Estimates, from a fitted model

# ML-estimated thermal conductivity [W/(m K)]; ML-estimated bulk modulus B [gigapascals]; ML-estimated mean atomic volume [Å³ per atom]; ML-estimated highest phonon frequency [cm-1]; ML-estimated θ_D [kelvins]
HgSnAs$_2$ | 2.86 60 27.5 230 202
SiSeO | 5.0 19.7 21.9 1000 254
RbPb$_2$Se$_3$ | 0.57 23.3 32.0 170 134
Tl3.94K0.06PbSe3 (P4/ncc) | 0.463 28.7 29.2 140 126
BeFe1.99Cr0.01O4 | 9.4 189 9.61 830 651
Sc0.8Yb1.2Si2O7 | 4.39 157 12.14 1100 543
GaSi | 10.1 73 19.12 380 387
CoH11S6Br2 | 1.38 14.3 15.27 2500 222
LiY0.2Lu0.8F4 | 3.81 85 11.66 510 368
Ti$_2$ZrSe$_6$ | 2.81 39.3 22.7 290 226
CsP$_{0.9}$Se$_{0.1}$H$_2$O$_3$ (P2$_1$/c, #14) | 0.91 18.9 15.79 2500 214
Cs$_3$B$_{20}$ | 31.3 129 11.40 1100 732
ScFe$_4$O$_2$ (P4$_2$/mnm, #136) | 8.7 145 11.63 500 430
AgDySiCl$_2$ | 3.05 47.7 22.5 440 235
TlCoS$_2$ | 2.40 52 19.85 380 213
NiMn$_2$(PO$_4$)$_2$ (P$\bar{1}$, #2) | 2.81 97 11.30 1200 506
Gd$_{0.25}$Nd$_{0.75}$NbO$_4$ | 2.56 150 13.13 810 405
CoHg3 (Im-3) | 12.1 74 19.19 190 132
BaIn$_{10}$As$_4$Se$_{10}$ | 1.03 32.5 28.6 240 187
CoAs$_2$H$_6$NO$_8$ | 1.32 35.3 10.13 2600 352
BaTb$_2$I$_8$ | 0.357 19.0 40.1 150 125
SFeBi (F$\bar{4}$3m, #216) | 3.07 74 19.27 350 280
SnGeS$_2$ (Pnma, #62) | 1.12 39.4 22.5 310 240
Ca4Gd0.5Y0.5B3O10 | 2.21 106 12.51 1300 511